# Machine-learning estimates for materials that may not exist (not calculations)

When SrGeO3/CaZr0.5Ge0.5O3 on LaAl0.5Sc0.5O3(001) is calculated with an ML model of a dielectric-dependent hybrid + SOC (remark: this method failed a lab check), the hole barrier from the first layer into the second is 0.51 eV.
When the interface of SrZrO3 with Ba0.5Ca0.5Hf0.25Sn0.75O3, (001) orientation, at the in-plane lattice constant of CaSnO3 is calculated with an ML model of a dielectric-dependent hybrid + SOC (remark: this method failed a lab check), the hole barrier from the first layer into the second is 0.30 eV.
When the interface of NaTa0.75Nb0.25O3 with LaSc0.75In0.25O3, (001) orientation, at the in-plane lattice constant of BaTiO3 is calculated with an ML model of a dielectric-dependent hybrid + SOC (remark: this method failed a lab check), the hole barrier from the first layer into the second is 0.02 eV.
When NaSbO3/AgTa0.25Nb0.75O3 on Y0.5Bi0.5Ga0.25Lu0.75O3(001) is calculated with an ML model of a dielectric-dependent hybrid + SOC (remark: this method failed a lab check), the hole barrier from the first layer into the second is -1.22 eV.